Learned estimates of DFT results for materials that may not exist

crystal & space group & theory & photon energy at which the direct absorption coefficient reaches 10 μm⁻¹ [eV] \\
\hline
La4MnO7Se6Sn4 & #31 & ML-r2SCAN+rVV10 shifted to the HSE06 gap & 2.38 \\
Br6KLiRu & #149 & ML-r2SCAN+rVV10 shifted to the HSE06 gap & 1.74 \\
C8H12Cl2P6O4 & #14 & ML-r2SCAN+rVV10 shifted to the HSE06 gap & 5.28 \\
AgAl3F12Na2 & #166 & ML-r2SCAN shifted to the HSE06 gap & 9.46 \\
BiCu2LaO2Se2 & #99 & ML-r2SCAN shifted to the HSE06 gap + spin-orbit coupling & 1.86 \\
K7Pu3Ti2H6Cl19 & C2/m & ML-r2SCAN+rVV10 shifted to the HSE06 gap & 4.22 \\
Cs3PaSe8 & #121 & ML-r2SCAN+rVV10 shifted to the HSE06 gap & 2.60 \\
Li2NaNb3O14P2 & #15 & ML-r2SCAN shifted to the HSE06 gap & 4.98 \\
O4PuTe & #14 & ML-r2SCAN shifted to the HSE06 gap & 3.31 \\
K2CeY2S6 & C2/m & ML-r2SCAN+rVV10 shifted to the HSE06 gap & 3.06 \\
Na2CuAuCl8 & P-1 & ML-r2SCAN+rVV10 shifted to the HSE06 gap & 2.13 \\
Cs8Li2Sc2I13Br3 & P-3m1 & ML-r2SCAN+rVV10 shifted to the HSE06 gap & 4.07 \\
Cu5O18Sr4Te3 & #15 & ML-r2SCAN shifted to the HSE06 gap & 3.55 \\
Ba2CoNa2O2S2 & #139 & ML-r2SCAN shifted to the HSE06 gap & 4.05 \\
C15H11BrO2S & #2 & ML-r2SCAN+rVV10 shifted to the HSE06 gap & 3.84 \\
As6O40S9Sn2 & #14 & ML-r2SCAN+rVV10 shifted to the HSE06 gap & 5.70 \\